| compound | symmetry | functional | lowest Drude plasma frequency [eV] |
|---|---|---|---|
| Sc4Al9Cu3Ag2 | P-1 | ML-r2SCAN | 2.68 |
| Zr2VRe3 | P63/mmc | ML-r2SCAN | 3.25 |
| Pd$_2$Zn | Pnma, orthorhombic | ML-r2SCAN | 4.13 |
| CuFe$_4$Zn$_4$ | I4/mmm, tetragonal | ML-r2SCAN | 6.09 |
| ordered CaAg$_2$Ga$_{1.5}$Al$_{0.5}$ | P$\bar{4}$m2, tetragonal | ML-r2SCAN | 4.97 |
| AuP$_2$Pt$_5$ | Immm, orthorhombic | ML-r2SCAN | 3.46 |
| B$_3$C$_6$Cd$_2$Nb$_9$Ti$_2$ | R$\bar{3}$m, rhombohedral | ML-r2SCAN | 1.77 |
| B$_{15}$In$_8$Mo$_6$Nb$_9$ | C2/m, monoclinic | ML-r2SCAN+rVV10 | 1.60 |
| MgNdP | P6$_3$/mmc, hexagonal | ML-r2SCAN | 2.22 |
| Ag$_6$Ba$_6$CaPt$_9$Sr$_2$ | Pmm2, orthorhombic | ML-r2SCAN | 1.97 |
| V2Zn4BMo | Pmm2 | ML-r2SCAN | 1.83 |
| Ru6Zn2Al | Immm | ML-r2SCAN | 2.44 |
| Ba3Au2Al4 | C2/m | ML-r2SCAN | 1.81 |
| LaSn$_2$Tc | P1, triclinic | ML-r2SCAN | 1.22 |
| AlB$_2$MnPd$_4$ | P$\bar{3}$m1, trigonal | ML-r2SCAN | 3.17 |
| AsGeMn$_2$Se$_5$ | Cmc2$_1$, orthorhombic | ML-r2SCAN+rVV10 | 0.51 |
| MnNi$_6$Pt$_5$ | Cmmm, orthorhombic | ML-r2SCAN | 5.18 |
| Ga$_3$Ge$_2$Nb$_3$Pd | P$\bar{6}$2m, hexagonal | ML-r2SCAN | 2.07 |
| CuNi2Rh9 | Pmm2 | ML-r2SCAN | 3.72 |
| Ir$_9$Sn$_2$Te | P4/mmm, tetragonal | ML-r2SCAN | 2.05 |
| Cu$_9$Hf$_2$La$_3$NbSn | P$\bar{6}$m2, hexagonal | ML-r2SCAN | 1.77 |
| Zr6Ga2Pt5Rh | Fddd | ML-r2SCAN | 1.74 |
| BaNiP$_2$Sb | I$\bar{4}$m2, tetragonal | ML-r2SCAN | 1.95 |
| La3Zn4Sn2 | P-62m | ML-r2SCAN | 1.75 |
| Dy$_6$Nd$_3$Yb$_2$ | Cmmm, orthorhombic | ML-r2SCAN | 1.74 |
| AuLaPd$_2$ | Pmma, orthorhombic | ML-r2SCAN | 2.82 |
| Ag$_3$SrY$_4$ | R$\bar{3}$m, rhombohedral | ML-r2SCAN | 2.48 |
| La2PtSn3 | R-3m | ML-r2SCAN | 2.60 |
| Al$_2$Bi$_2$Zn$_5$ | Cmce, orthorhombic | ML-r2SCAN | 3.93 |
| In$_2$Mg$_3$Zn$_2$ | Cmmm, orthorhombic | ML-r2SCAN | 7.00 |
| ReSi$_2$Zr | Pbam, orthorhombic | ML-r2SCAN | 1.81 |
| K3Mn2I8 | R-3m | ML-r2SCAN+U+rVV10 | 0.50 |